1. KSbAs₅Pt₂Rh₂ (No. 156), (011̄1) facet: ML-r²SCAN WF 4.3 eV
2. NbS₂ contact to 1L TiS₃: ML-r²SCAN+rVV10 ideal work of separation (unrelaxed) 0.3 J/m^2
3. ErHfZnSi2 (P4/mbm): ML-r²SCAN K0 116 GPa
4. amorphous SiO2/HfO2 with an oxide layer of 50% Ga and 50% V: ML-r²SCAN (remark: a learned potential made the glass; this method failed a lab check; the HfO2 is largely crystalline) Vt shift -0.02 V
5. V3WFe8Ga4 (Pm-3m), W and Ga on each other's sites, charge: 0: ML-r²SCAN antisite pair formation energy (nearby sites) 0.7 eV
6. KCl(100) (Fm3̄m) on PbBr₂(100) (Pnma), coincidence cell 2: ML-r²SCAN+rVV10 (remark: this method failed a lab check) interface separation energy 0.1 J/m^2
7. Pt (platinum), dilute Ti impurity: ML-r²SCAN E_sol relative to the pure solute element -4.1 eV
8. NdHg(100) (Pm3̄m) on ZnF₂(100) (P4₂/mnm): ML-r²SCAN+rVV10 (remark: this method failed a lab check) interface separation energy 3.0 J/m^2
9. Si₁₃H₁₃NO₃S (No. 2): ML-r²SCAN+rVV10 E_f -0.4 eV/atom
10. Sc₂Te₃(001) (Fddd) on FeAl₆(001) (Cmcm): ML-r²SCAN+rVV10 (remark: this method failed a lab check) interface separation energy 1.1 J/m^2
11. Mo₃Ge₇ (No. 65), (130) facet: ML-r²SCAN WF 4.5 eV
12. β-Al₁.₅Ga₀.₅O₃/β-Al₀.₂₅In₀.₂₅Ga₁.₅O₃, pseudomorphic on β-Al₀.₅Ga₁.₅O₃(001): an ML model of a dielectric-dependent hybrid + spin-orbit coupling (remark: this method failed a lab check) barrier height for holes going from the first layer to the second layer -0.3 eV
13. Al₃Pt₂ (No. 164): ML-r²SCAN G-modulus 85 GPa
14. Li(110) (Im3̄m) on InP(110) (F4̄3m): ML-r²SCAN+rVV10 (remark: this method failed a lab check) interface separation energy 1.7 J/m^2
15. Cr₅GaSe₈ (No. 12), Se on the Cr site: ML-DD-RSH-CAM (remark: further charges may be stable) (+/0) level relative to the valence band maximum 0.4 eV
16. CaO(100) (Fm3̄m) on 4H SiC(0001)A: ML-r²SCAN+rVV10 (remark: this method failed a lab check) interface separation energy 2.2 J/m^2
17. P-3m1 Ge2Sb2Te5(0001) on Pnma BaI2(001): ML-r²SCAN+rVV10 with HSE06 band edges barrier height for holes going from the film to the substrate 1.2 eV
18. Ru(0001) on NbSi₂(112̄1) (C40 structure): ML-r²SCAN+rVV10 (remark: this method failed a lab check) work of interfacial separation per unit area 4.8 J/m^2
19. CuTl₂LiS₂ (No. 72): ML-r²SCAN+rVV10 K0 35 GPa
20. Al₅Mn₂Sc (No. 139), (114) facet: ML-r²SCAN WF 4.3 eV
21. Hf₃Rh₅/BAs(001): ML-r²SCAN specific interfacial energy 1.0 J/m^2
22. Ca₂O₅S (No. 12), O diffusion via vacancies, ion charge: -2, path: the easiest: ML-r²SCAN+U on a learned potential's paths migration energy barrier 0.6 eV
23. Al(001) on SrO-terminated SrTiO₃(001) (cubic perovskite structure): ML-r²SCAN+rVV10 with HSE06 band edges φBn 0.1 eV
24. CuAg2Pt3 (P21/m): ML-r²SCAN E_f -0.1 eV/atom